Estimates, from a fitted model

Columns: ML-estimated enthalpy of formation [eV per atom]; ML-estimated Debye characteristic temperature [K]
K3Ba2GaS7: -1.55, 220
GeH3I: -0.05, 137
KAuBeBr6: -0.93, 113
F6K2Sn: -2.98, 257
Os0.273Ir0.75Sb (P63/mmc): -0.26, 266
B3N2: -0.81, 1273
SrZn4: -0.22, 265
Rb2GeBr6: -1.34, 133
Ca6Nb2O11: -3.27, 523
Gd2H8S4O11: -1.64, 346
Cs2Mo3S10: -0.80, 158
La3O4Br: -3.64, 310
RhBr3 (Cmcm): -0.59, 162
CuAgCo2: 0.17, 309
Ba3O4: -2.59, 260
Ru3B: -0.13, 439